Mn4Ca3O9 [C2]; ML-r2SCAN+U; average electron effective mass 3 m0
Ge5Si3 [I4/mmm]; ML-r²SCAN; average electron effective mass 0.26 m0
V3GaBa4O12 [I4/mmm]; ML-r2SCAN+U; average electron effective mass 2.1 m0
Pb2MoIn2Zn3Ti2O15 [P-4]; ML-r²SCAN; average electron effective mass 2.7 m0